Estimates for ideal, clean interfaces

ML-r²SCAN+rVV10 gives Lu(10-11) on a ScB2(10-11) substrate a work of separation W_sep of 2.83 J/m2.
ML-r²SCAN+rVV10 predicts that RhSi(100) on a TaB(010) substrate has a work of separation W_sep of 4.78 J/m2.
ML-r²SCAN+rVV10 predicts that HoTl(110) on a Gd2BiO2(103) substrate has a work of separation W_sep of 1.56 J/m2.
ML-r²SCAN+rVV10 predicts that SrTa2O6(101) on a LiF(100) substrate has a work of separation W_sep of 0.64 J/m2.